Rough figures, taken from calculations and perturbed at random

We ran approximate HSE06 hybrid DFT on Sn on Si's site next to interstitial Si in diamond cubic Si (Fd-3m) and found that its pair binding energy ((Sn_Si-Si_i)× from Sn_Si× + Si_i×, energy cost of separating the pair) is 0.1 eV. We ran approximate HSE06 hybrid DFT on a F–N defect pair (F_O–N_O) in hafnon (HfSiO4) and found that its (0/+) CTL above the VBM is 2.32 eV. We ran approximate HSE06 hybrid DFT on a N–Si defect pair (N_O–Si_Y) in C-type Y2O3 and found that its pair binding energy ((N_O-Si_Y)•••• from N_O••• + Si_Y•, energy cost of separating the pair) is 2.11 eV. We ran approximate HSE06 hybrid DFT on C on Al's site next to La on Al's site in α-Al2O3 (R-3c) (remark: C_Al–La_Al(-4) has rearranged away from the named sites; the host may rearrange around C_Al–La_Al(-4); C_Al–La_Al(-4) may not be converged; C_Al–La_Al(-5) can rearrange into a lower defect; C_Al–La_Al(-5) has rearranged away from the named sites; the host may rearrange around C_Al–La_Al(-5); C_Al–La_Al(-5) may not be converged) and found that its (5-/4-) CTL above the VBM is 6.82 eV. We ran approximate HSE06 hybrid DFT on N on O's site next to interstitial H in beta-Ga2O3 (C2/m) and found that its pair binding energy ((N_O-H_i)× from N_O′ + H_i•, energy cost of separating the pair) is 1.96 eV. When a N–F defect pair (N_O–F_i) in ZnGaInO4 (No. 10) (ordered alloy structure) is calculated with approximate HSE06 hybrid DFT (remark: N_O–F_i(+2) can rearrange into a lower defect; N_O–F_i can rearrange into a lower defect; N_O(+5) may not be converged; F_i can rearrange into a lower defect), the pair binding energy (Fermi level at the valence band maximum, energy cost of separating the pair) is -1.98 eV. When Al on Si's site next to Ge on Si's site in α-quartz SiO2 (P3221) is calculated with approximate HSE06 hybrid DFT, the pair binding energy ((Al_Si-Ge_Si)• from Al_Si• + Ge_Si×, energy cost of separating the pair) is 0.08 eV. When a Ca–In defect pair (Ca_Hf–In_Hf) in monoclinic HfO2 (No. 14) is calculated with approximate HSE06 hybrid DFT (remark: the host may rearrange around Ca_Hf–In_Hf(0); the host may rearrange around Ca_Hf(0)), the pair binding energy ((Ca_Hf-In_Hf)× from Ca_Hf× + In_Hf×, energy cost of separating the pair) is 1.02 eV. We ran approximate HSE06 hybrid DFT on an O–Si defect pair (O_N–Si_B) in h-BN (No. 194) and found that its (0/+) CTL above the VBM is 2.31 eV. We ran approximate HSE06 hybrid DFT on a Be–Zn defect pair (Be_Al–Zn_Al) in AlN and found that its (-/0) CTL above the VBM is 1.28 eV. We ran approximate HSE06 hybrid DFT on S on C's site next to interstitial C in 4H-SiC (P63mc) (remark: S_C–C_i(-1) has rearranged away from the named sites) and found that its pair binding energy ((S_C-C_i)′ from S_C× + C_i′, energy cost of separating the pair) is 2.05 eV. When a Be–vacancy defect pair (Be_Ga–V_Sb) in GaSb is calculated with approximate HSE06 hybrid DFT (remark: the host may rearrange around Be_Ga–v_Sb(-2); v_Sb(-1) can rearrange into a lower defect; v_Sb can rearrange into a lower defect), the pair binding energy ((Be_Ga-V_Sb)′′ from Be_Ga′ + V_Sb′, energy cost of separating the pair) is 0.7 eV. When an Al–Y defect pair (Al_Zr–Y_Hf) in ordered Hf0.5Zr0.5O2 (No. 7) (ordered alloy structure) is calculated with approximate HSE06 hybrid DFT (remark: the host may rearrange around Al_Zr–Y_Hf(+1)), the (0/+) CTL below the CBM is 5.6 eV. When V_Ti-mediated Ta_Ti diffusion in rutile TiO2 (q = -3) is calculated with approximate r2SCAN meta-GGA, the migration energy (E_m) parallel to [0 0 1] is 2.03 eV. We ran approximate HSE06 hybrid DFT on Al on Mg's site next to N on O's site in MgO (Fm-3m) and found that its (0/+) CTL above the VBM is 1.77 eV. When a Na–S defect pair (Na_Zn–S_O) in ZnO is calculated with approximate HSE06 hybrid DFT (remark: a level of Na_Zn may be missing), the pair binding energy ((Na_Zn-S_O)′ from Na_Zn′ + S_O×, energy cost of separating the pair) is -0.24 eV. We ran approximate HSE06 hybrid DFT on an O–Y defect pair (O_F–Y_Ca) in alpha-CaF2 and found that its pair binding energy ((O_F-Y_Ca)• from O_F× + Y_Ca•, energy cost of separating the pair) is -0.2 eV. When a Sn–W defect pair (Sn_In–W_In) in bixbyite In2O3 is calculated with approximate HSE06 hybrid DFT, the pair binding energy ((Sn_In-W_In)••• from Sn_In• + W_In••• + e⁻, energy cost of separating the pair) is -0.47 eV. When a Ca–Nb defect pair (Ca_Zr–Nb_Zr) in monoclinic ZrO2 (No. 14) is calculated with approximate HSE06 hybrid DFT (remark: the host may rearrange around Ca_Zr(0)), the pair binding energy (neutral pair from neutral constituents, energy cost of separating the pair) is 2.28 eV. We ran approximate HSE06 hybrid DFT on C on Ge's site next to a vacancy of Ge in diamond-cubic Ge (Fd-3m) and found that its pair binding energy ((C_Ge-V_Ge)′′ from C_Ge× + V_Ge′′, energy cost of separating the pair) is -0.46 eV. When a Zn–Ga defect pair (Zn_Ga–Ga_i) in GaN is calculated with approximate HSE06 hybrid DFT (remark: Zn_Ga–Ga_i(0) has rearranged away from the named sites), the pair binding energy (neutral pair from neutral constituents, energy cost of separating the pair) is 3.63 eV. We ran approximate HSE06 hybrid DFT on N on P's site next to a vacancy of P in zinc-blende GaP (F-43m) (remark: N_P–v_P can rearrange into a lower defect; v_P can rearrange into a lower defect) and found that its pair binding energy (neutral pair from neutral constituents, energy cost of separating the pair) is 0.34 eV. When interstitial Br (Br_i) diffusion in α-quartz GeO2 (q = +1) is calculated with approximate r2SCAN meta-GGA, the migration energy (E_m) parallel to [0 0 1] is 1.64 eV. When interstitial Ag (Ag_i) diffusion in InP (q = +1) is calculated with approximate HSE06 hybrid DFT, the ΔE_m for 3D migration is 0.57 eV. We ran approximate HSE06 hybrid DFT on a Ge-vacancy complex (Ge_C–V_C) in cubic diamond (C) and found that its (-/0) CTL above the VBM is 2 eV. We ran approximate r2SCAN meta-GGA on vanadium migration by the interstitial mechanism in YOF (R-3m) (rhombohedral, charge +2, unpaired electrons: 3) (remark: r2SCAN's barrier changed by +0.32 eV from the smaller supercell to the larger, so it may not be converged in the cell's size; In r2SCAN the search met a form with two or more host atoms on other elements' sites, 3.3 eV under the path's top) and found that its ΔE_m for 3D migration is 4.02 eV. We ran approximate r2SCAN meta-GGA on interstitial B (B_i) diffusion in ordered zinc blende In0.5Ga0.5As (q = +1) and found that its migration barrier within the (0 0 1) plane is 0.78 eV. We ran approximate HSE06 hybrid DFT on a N–Y defect pair (N_O–Y_Zr) in ZrSiO4 (No. 141) and found that its (2-/-) CTL above the VBM is 2.81 eV.